# Predictions of a model fitted to DFT for possibly hypothetical materials (not simulated directly)

formula & symmetry & system & method & remark & result \\
\hline
amorphous Fe$_{64}$Ni$_{15}$Zr$_{12}$W$_{9}$ (at.%) & - & - & ML-r²SCAN & a learned potential made the glass & gravimetric density 8.97 g/cm3 \\
RbZnCuAg$_{2}$F$_{9}$ & P2$_{1}$/c, No. 14 & - & ML-r²SCAN & - & ΔH$_{f}$ -1.95 eV atom⁻¹ \\
Ag2BeSnS4 & Pc & - & ML-r2SCAN+rVV10 & - & static relative permittivity 9.1 \\
LaOs$_{2}$ on a GaP (110) substrate & - & - & ML-r²SCAN & - & interface energy E$_{int}$ -1.03 J m-2 \\
Ru$_{7}$IrB$_{16}$ & Pmm2, No. 25 & - & ML-r²SCAN & - & ΔH$_{f}$ -0.25 eV atom⁻¹ \\
vanadium oxyphosphate (001) & P4/nmm, No. 129 & - & ML-r2SCAN+rVV10 & - & surface energy σ 0.27 J m-2 \\
Co$_{2}$GeO$_{5}$ & Cmcm, No. 63 & - & ML-r²SCAN & without LO-TO splitting & highest optical phonon frequency at Γ 813 cm⁻¹ \\
ZrNi$_{2}$Ga on a GaN (000$\bar{1}$) substrate & - & - & ML-r2SCAN with HSE06 band edges & this method failed a lab check & Φ$_{Bn}$ 1.03 eV \\
Ba$_{3}$CaGaO$_{6}$ & P2$_{1}$2$_{1}$2$_{1}$, No. 19 & neutral calcium vacancy, Ca-rich limit & ML-r²SCAN & - & formation enthalpy 8.08 eV \\
ScHfIrPtSb$_{2}$ (111) & C2/c, No. 15 & - & ML-r2SCAN+rVV10 & - & IP 4.20 eV \\
PdPtTeO$_{6}$ & P$\bar{3}$1c, No. 163 & - & ML-r²SCAN & - & shear modulus μ 63 GPa \\
VGaFe$_{2}$Ni$_{5}$Pt$_{14}$ & P2, No. 3 & - & ML-r²SCAN & - & estimated E$_{gap}$ 0.00 eV \\
(AsH$_{3}$)(H$_{2}$S)$_{7}$(As$_{4}$S$_{4}$)$_{4}$ & P1, No. 1 & neutral arsenic vacancy, As-rich limit & ML-r2SCAN+rVV10 & - & formation enthalpy 0.65 eV \\
sodium tetrathiotantalate & P$\bar{4}$2$_{1}$c, No. 114 & neutral sulfur vacancy, S-rich limit & ML-r²SCAN & - & formation enthalpy 3.89 eV \\
Li$_{3}$CoBr$_{5}$ & I4/mcm, No. 140 & neutral bromine vacancy, Br-rich limit & ML-r2SCAN+U+rVV10 & - & formation enthalpy 2.97 eV \\
Ti$_{4}$GeB$_{4}$N & P6$_{3}$/mmc, No. 194 & - & ML-r²SCAN & - & shear modulus μ 174 GPa \\
Sr$_{3}$SnO$_{4}$ & Pmn2$_{1}$, No. 31 & - & ML-HSE & - & high-frequency dielectric constant 3.97 \\
Tl$_{2}$MgV$_{2}$O$_{7}$ (001) & P$\bar{4}$2$_{1}$m, No. 113 & - & ML-r2SCAN+rVV10 & - & IP 5.91 eV \\
KNaZnCuF6 & Cm & - & ML-HSE & - & high-frequency dielectric constant 2.16 \\
HgGa$_{2}$Se$_{3}$ & C2/m, No. 12 & interstitial selenium diffusion, path: the easiest & ML-r2SCAN on a learned potential's paths & - & activation energy for migration 0.48 eV \\
Si0.875Ge0.125/Ge on Ge0.9Sn0.1(110) & - & - & ML-HSE06 with spin–orbit coupling & this method failed a lab check & valence band discontinuity ΔE$_{v}$ (positive if higher in the first layer) -0.46 eV \\
Rh$_{5}$Ir$_{4}$Ge$_{10}$ & P4/mbm, No. 127 & - & ML-r²SCAN & - & estimated E$_{gap}$ 0.00 eV \\
TaSi$_{2}$ (10$\bar{1}$0)/monoclinic HfO$_{2}$ (10$\bar{1}$) interface & - & - & ML-r2SCAN+rVV10 with HSE06 band edges & this method failed a lab check & Φ$_{Bn}$ 1.59 eV \\
P63/mmc Mg(0001) on Ibam Ba2ZnBi2(010) & - & - & ML-r2SCAN+rVV10 with HSE06 band edges & this method failed a lab check & Φ$_{Bn}$ 0.13 eV \\